Estimated by a model fitted to DFT

ordered Hf0.5Zr0.5O2 (space group No. 7), (Ag_Hf + Si_Hf) complex, alloy in an ordered configuration by ML-predicted DFT-HSE06 => binding energy of the complex for (Ag_Hf–Si_Hf)⁺ formed from Ag_Hf⁰ + Si_Hf⁺ (isolated defects minus complex) 0.81 eV
cubic diamond (carbon), (Bi_C + O_i) complex by surrogate DFT-HSE06 => binding energy of the complex for neutral pair from neutral constituents (isolated defects minus complex) 1.25 eV